Approximate values: calculated results with some random noise added.

The table lists the approximate HSE06 (0/-) defect level below the bottom of the conduction band for Ga on Al's site next to a vacancy of N in wurtzite AlN (P63mc) as 0.91 eV.
For F on O's site next to P on Si's site in HfSiO4 (I41/amd) (remark: some electrons of F_O–P_Si(-6) may be the host's own; F_O–P_Si(-6) may not be converged; the host may rearrange around F_O–P_Si(-6)), approximate HSE06 gives the (4-/6-) defect level below the bottom of the conduction band as about -0.2 eV.
The approximate HSE06 (-/3-) defect level below the bottom of the conduction band for V$_\text{O}$–Si$_\text{Sc}$ in bixbyite scandium sesquioxide is 0.36 eV.
We report the approximate HSE06 donor ionization energy (+/0) for V$_\text{Ge}$–P$_\text{Ge}$ in zinc-blende Si$_{0.5}$Ge$_{0.5}$ (an ordered alloy) (remark: P_Ge–v_Ge(+1) can rearrange into a lower defect; P_Ge–v_Ge(0) can rearrange into a lower defect; P_Ge–v_Ge can rearrange into a lower defect) as about 1.03 eV.
With exchange and correlation described by approximate HSE06, the donor ionization energy (+/0) for Si$_\text{Hf}$–La$_\text{Hf}$ in ordered Hf$_{0.5}$Zr$_{0.5}$O$_{2}$ (Pc, #7, an ordered alloy) (remark: the host may rearrange around La_Hf–Si_Hf(+1)) is about 4.90 eV.
For the (3+/2+) defect level below the bottom of the conduction band of V$_\text{In}$–Si$_\text{In}$ in bixbyite diindium trioxide (remark: the host may rearrange around Si_In–v_In(+3); the host may rearrange around Si_In–v_In(+2)), approximate HSE06 yields 2.72 eV.
We consider H$_\text{i}$–C$_\text{Al}$ in sapphire (aluminum(III) oxide) (remark: C_Al–H_i(-4) can rearrange into a lower defect; some electrons of C_Al–H_i(-4) may be the host's own; C_Al–H_i(-4) may not be converged; the host may rearrange around C_Al–H_i(-3)), for which the approximate HSE06 (3-/4-) defect level below the bottom of the conduction band is about 0.55 eV.
Estimated (0/-) defect level below the bottom of the conduction band for O$_\text{i}$–Mg$_\text{Si}$ in beta-trisilicon tetranitride (remark: Mg_Si–O_i(0) can rearrange into a lower defect; Mg_Si–O_i can rearrange into a lower defect) (approximate HSE06): about 5.1 eV.
System: C$_\text{O}$–B$_\text{Si}$ in low quartz (silicon(IV) oxide) (remark: B_Si–C_O(+3) may not be converged; the host may rearrange around B_Si–C_O(+3)); functional: approximate HSE06; (3+/+) defect level below the bottom of the conduction band: about 6.64 eV.
